Values estimated by a neural network for materials that may not exist (not first-principles results):

Task: estimate the ML-DFT (r2SCAN) result for Pt3In on InAlAs2(001).
Answer: interfacial energy 0.2 J m⁻²

Task: estimate the ML-DFT (r2SCAN) result for the interface between FeCo2Ga and GaN(0001).
Answer: interfacial energy 2.7 J m⁻²

Q: What does ML-DFT (r2SCAN) give for Pd5B2 on AlSb(001)?
A: The interfacial energy is 0.0 J m⁻².

Task: estimate the ML-DFT (r2SCAN) result for the interface between Pd3Sn and Si(111), with Hf segregated at the interface.
Answer: interfacial energy -0.2 J m⁻²